{"formula": "CuTl2F8 (copper thallium fluoride)", "sg": "C2/m", "xc": "ML-r2SCAN", "mdh* [m_e]": 7.8}
{"formula": "YBiOTe2", "sg": "P4/nmm", "xc": "ML-r2SCAN+rVV10", "mdh* [m_e]": 1.41}
{"formula": "UH2Se2", "sg": "R-3m", "xc": "ML-r2SCAN+rVV10", "mdh* [m_e]": 3.64}
{"formula": "KH2PS4", "sg": "P2_1/c", "xc": "ML-r2SCAN", "mdh* [m_e]": 4.9}
{"formula": "BiB2CrS6", "sg": "C2/c", "xc": "ML-r2SCAN", "mdh* [m_e]": 1.70}
{"formula": "H21C11N16", "sg": "P2_1/c", "xc": "ML-r2SCAN+rVV10", "mdh* [m_e]": 8.3}
{"formula": "CaVTi4O11 (calcium vanadium titanium oxide)", "sg": "Pna2_1", "xc": "ML-r2SCAN+U", "mdh* [m_e]": 11.8}
{"formula": "C12H8B2Br2O2", "sg": "P2_1/c", "xc": "ML-r2SCAN+rVV10", "mdh* [m_e]": 6.3}
{"formula": "TlTeI3", "sg": "P1", "xc": "ML-r2SCAN+rVV10", "mdh* [m_e]": 2.28}
{"formula": "AgGe(SO4)2", "sg": "C2/m", "xc": "ML-r2SCAN+U", "mdh* [m_e]": 9.3}
{"formula": "FrMgP (francium magnesium phosphide)", "sg": "P4/nmm", "xc": "ML-r2SCAN", "mdh* [m_e]": 2.88}
{"formula": "Ca3Th3PuN8 (calcium thorium plutonium nitride)", "sg": "R-3m", "xc": "ML-r2SCAN", "mdh* [m_e]": 2.95}
{"formula": "Ca2Nd16HfCu6O36", "sg": "Cmc2_1", "xc": "ML-r2SCAN", "mdh* [m_e]": 7.1}
{"formula": "Pt2FeTaS6 (platinum iron tantalum sulfide)", "sg": "R3", "xc": "ML-r2SCAN+U", "mdh* [m_e]": 3.83}
{"formula": "Ba4GaNbO8 (barium gallium niobium oxide)", "sg": "P2_1/c", "xc": "ML-r2SCAN", "mdh* [m_e]": 10.4}
{"formula": "C12H8Br2S2O2Os", "sg": "Pc", "xc": "ML-r2SCAN+rVV10", "mdh* [m_e]": 9.0}